# Machine-learning estimates for possibly hypothetical materials (not simulated directly)

We ran ML-r²SCAN on monoclinic Au4 Mn1 Pd1 (C2/m) and found that its bulk elastic modulus is 150 GPa.

We ran ML-r2SCAN+rVV10 on an isolated Mn impurity in rhombohedral As (R$\bar{3}$m) and found that its solution energy relative to the elemental solute is 0.26 eV.